Machine-learning estimates, not calculations

crystal  functional  interface separation energy [J m-2]
Na(110) [Im-3m]/MoSi2(101) [I4/mmm] interface  surrogate r²SCAN+rVV10  1.54